Predictions of a model fitted to DFT for known or invented materials:

AuZn/ZnO (10-10) interface | ML-r2SCAN with HSE06 band edges (remark: this method failed a lab check) | φBp 2.45 eV
Na2VPN4 in I-4, #82 | ML-r2SCAN | effective mass of electrons along the crystallographic c axis 2.22 m_0
Mg3TeSe2 in Cc, #9 | ML-r2SCAN+rVV10 shifted to the HSE06 gap | refractive index nc at 589 nm 2.27
Mo2Fe3Ge in P63/mmc, #194 | ML-r2SCAN | product of bulk resistivity and mean free path (ρ0λ) along the optimal axis 16.0 ×10⁻¹⁶ Ω m²
Ba3AlN3 in P63/m, #176, T = 300 K | ML-r2SCAN | median mean free path (MFP) of heat-conducting phonons 27.5 nm
CsNa2TeCl in Cmcm, #63 | ML-r2SCAN+rVV10 shifted to the HSE06 gap | predicted absorption onset relative to the band gap 0.182 eV
Sc2Cu2O2SeS in P4mm, #99 | ML-r2SCAN | largest squared thickness coupling factor 1.00 %
Pu6Ni4Ag9O36 in Cc, #9 | ML-r2SCAN+U | separation of the two highest valence bands in the VBM spin channel 0.036 eV
PbMg(TeO3)2 in P212121, #19, T = 300 K | ML-r2SCAN | percentage of the inverse lifetime of heat-carrying phonons due to four-phonon collisions 12.0
NiFeInO4 in Pm-3n, #223, T = 300 K | ML-r2SCAN+U | percentage of lattice thermal conductivity from wave-like tunnelling 1.9
film of fcc Au (111) on cubic GaSb (110) | ML-r2SCAN+rVV10 with HSE06 band edges (remark: this method failed a lab check) | φBp 0.16 eV
Sc6IrCu5 in Cmmm, #65 | ML-r2SCAN | elastic modulus (E) 118 GPa
LaBiCl6 in Amm2, #38 | ML-r2SCAN | bandgap (r2SCAN, SOC not included) 3.75 eV
TlGeClF2 in P21/m | ML-r2SCAN+rVV10 shifted to the HSE06 gap | threshold energy for direct absorption of 10 per micrometer 4.54 eV
GaNiC in Pc | ML-r2SCAN | highest magnetic moment on any atom 0.40 μ_B
cubic CoSi (100)/hexagonal MoTe2 (0001) junction | ML-r2SCAN+rVV10 | minimum distance across the interface d_min 2.56 Å